Calculated results with some random noise added

formula, space group, system, functional, remark, result
wurtzite GaN, -, boron substituting for gallium next to a boron atom occupying a gallium site, approximate HSE06, -, charge-conserving binding energy for B_Ga(0) + B_Ga(0) → B_Ga–B_Ga(0) -0.43 eV
monoclinic HfO2, P21/c, Mg on Hf's site next to Sr on Hf's site, approximate HSE06, the host may rearrange around Mg_Hf–Sr_Hf(+1); a lower state of Mg_Hf–Sr_Hf(+1) may be missing; the host may rearrange around Mg_Hf(+2); the host may rearrange around Sr_Hf(+2), equilibrium binding energy at the host's own trapped hole's level 0.48 eV